{"compound": "Pd(001)/TiO2(101) (rutile structure)", "method": "ML-r²SCAN+rVV10", "remark": "this method failed a lab check", "ideal work of separation [J/m²]": 1.3}
{"compound": "Ni(001)/Ta2C(01−12) (anti-CdI2 structure)", "method": "ML-r²SCAN+rVV10", "remark": "this method failed a lab check", "ideal work of separation [J/m²]": 4.4}
{"compound": "CuZn(110)/PdCoO2(01−12) (delafossite structure)", "method": "ML-r²SCAN+rVV10", "remark": "this method failed a lab check", "ideal work of separation [J/m²]": 2.0}
{"compound": "Fe(110)/KMgF3(110) (cubic perovskite structure)", "method": "ML-r²SCAN+rVV10", "remark": "this method failed a lab check", "ideal work of separation [J/m²]": 0.8}
{"compound": "Re(0001)/MoB(112) (α-MoB structure)", "method": "ML-r²SCAN+rVV10", "remark": "this method failed a lab check", "ideal work of separation [J/m²]": 5.1}
{"compound": "Rh(111)/MgF2(100) (rutile structure)", "method": "ML-r²SCAN+rVV10", "remark": "this method failed a lab check", "ideal work of separation [J/m²]": 0.4}
{"compound": "Rh(111)/VC(001) (rock salt structure)", "method": "ML-r²SCAN+rVV10", "remark": "this method failed a lab check", "ideal work of separation [J/m²]": 3.6}
{"compound": "Cd(0001)/B-terminated TiB2(0001) (aluminium diboride structure)", "method": "ML-r²SCAN+rVV10", "remark": "this method failed a lab check", "ideal work of separation [J/m²]": 2.2}
{"compound": "Mo(110)/MoSi2(101) (molybdenum disilicide structure)", "method": "ML-r²SCAN+rVV10", "remark": "this method failed a lab check", "ideal work of separation [J/m²]": 4.6}
{"compound": "Cu3Au(111) on SnO2(101) (rutile structure)", "method": "ML-r²SCAN+rVV10", "remark": "this method failed a lab check", "ideal work of separation [J/m²]": 1.6}
{"compound": "Rh(001)/TaB(111) (CrB structure)", "method": "ML-r²SCAN+rVV10", "remark": "this method failed a lab check", "ideal work of separation [J/m²]": 5.5}
{"compound": "CuZn(110)/Mo2C(110) (ζ-Fe2N structure)", "method": "ML-r²SCAN+rVV10", "remark": "this method failed a lab check", "ideal work of separation [J/m²]": 3.3}
{"compound": "In(101)/LiCl(001) (rock salt structure)", "method": "ML-r²SCAN+rVV10", "remark": "this method failed a lab check", "ideal work of separation [J/m²]": 0.2}
{"compound": "V(110)/ZrC(110) (rock salt structure)", "method": "ML-r²SCAN+rVV10", "remark": "this method failed a lab check", "ideal work of separation [J/m²]": 5.2}
{"compound": "Al(001)/MgWO4(010) (wolframite structure)", "method": "ML-r²SCAN+rVV10", "remark": "this method failed a lab check", "ideal work of separation [J/m²]": 0.6}
{"compound": "Na(110)/PtSi(111) (MnP structure)", "method": "ML-r²SCAN+rVV10", "remark": "this method failed a lab check", "ideal work of separation [J/m²]": 1.6}
{"compound": "Rh(111)/TaSi2(0001) (C40 structure)", "method": "ML-r²SCAN+rVV10", "remark": "this method failed a lab check", "ideal work of separation [J/m²]": 5.6}
{"compound": "Pd(001)/BN(110) (zinc blende structure)", "method": "ML-r²SCAN+rVV10", "remark": "this method failed a lab check", "ideal work of separation [J/m²]": 1.8}
{"compound": "W(110) on S-ended Ti2SC(0001) (211 MAX structure)", "method": "ML-r²SCAN+rVV10", "remark": "this method failed a lab check", "ideal work of separation [J/m²]": 3.2}
{"compound": "K(110)/YB2(10−11) (aluminium diboride structure)", "method": "ML-r²SCAN+rVV10", "remark": "this method failed a lab check", "ideal work of separation [J/m²]": 0.7}
{"compound": "Bi(0001)/PbF2(110) (fluorite structure)", "method": "ML-r²SCAN+rVV10", "remark": "this method failed a lab check", "ideal work of separation [J/m²]": 0.2}
{"compound": "Ga(010)/B-terminated MoB2(0001) (rhombohedral MoB2 structure)", "method": "ML-r²SCAN+rVV10", "remark": "this method failed a lab check", "ideal work of separation [J/m²]": 2.3}
{"compound": "Cd(0001)/CdF2(110) (fluorite structure)", "method": "ML-r²SCAN+rVV10", "remark": "this method failed a lab check", "ideal work of separation [J/m²]": 0.8}
{"compound": "Mo(110)/BeO(10−10) (wurtzite structure)", "method": "ML-r²SCAN+rVV10", "remark": "this method failed a lab check", "ideal work of separation [J/m²]": 1.1}
{"compound": "Ni(001)/Re-terminated ReB2(0001) (rhenium diboride structure)", "method": "ML-r²SCAN+rVV10", "remark": "this method failed a lab check", "ideal work of separation [J/m²]": 5.3}
{"compound": "Ru(0001)/Pd-terminated PdCoO2(0001) (delafossite structure)", "method": "ML-r²SCAN+rVV10", "remark": "this method failed a lab check", "ideal work of separation [J/m²]": 5.1}
{"compound": "Sb(0001)/Si-terminated Mo5Si3(110) (W5Si3 structure)", "method": "ML-r²SCAN+rVV10", "remark": "this method failed a lab check", "ideal work of separation [J/m²]": 1.0}
{"compound": "Ni(111)/Ti2N(101) (anti-rutile structure)", "method": "ML-r²SCAN+rVV10", "remark": "this method failed a lab check", "ideal work of separation [J/m²]": 3.6}
{"compound": "NiAl(110) on N-ended TaN(11−21) (ε-TaN structure)", "method": "ML-r²SCAN+rVV10", "remark": "this method failed a lab check", "ideal work of separation [J/m²]": 2.5}
{"compound": "TiN(001)/B-terminated ScB2(11−21) (aluminium diboride structure)", "method": "ML-r²SCAN+rVV10", "remark": "this method failed a lab check", "ideal work of separation [J/m²]": 2.4}
{"compound": "Pt3Sn(111)/Si-terminated Ti3SiC2(0001) (312 MAX structure)", "method": "ML-r²SCAN+rVV10", "remark": "this method failed a lab check", "ideal work of separation [J/m²]": 3.3}
{"compound": "Os(0001)/Y2SiO5(−111) (X2 oxyorthosilicate structure)", "method": "ML-r²SCAN+rVV10", "remark": "this method failed a lab check", "ideal work of separation [J/m²]": 1.3}